Estimates, from a fitted model

ML-estimated band gap [electron-volts]
Br₂₀H₂Se₆Sr₂Zn₃: 2.8
BiS₀.₉₆Se₀.₀₄I: 1.5
HHfNdO₄: 5.1
K8YSi5Sn: 0.9
La₅Sc₁.₆In₀.₄S₉Cl₃: 2.6
Mn2N3F: 2.2
In₂S₅Si: 2.8
Cu₆Eu₃O₁₄Sr₃: 1.5